Surrogate-model predictions

## CsCl-type PrCd (111) on orthorhombic BaTiO3 (100)
ML-r2SCAN+rVV10 results
remark: this method failed a lab check: work of separation
ideal work of separation (W_sep): 2.33 J/m^2

## Ni2Si (210)/Tl (0001) interface
ML-r2SCAN+rVV10 results
remark: this method has passed no lab check, and failed one on pairs that react
separation work: 1.64 J/m^2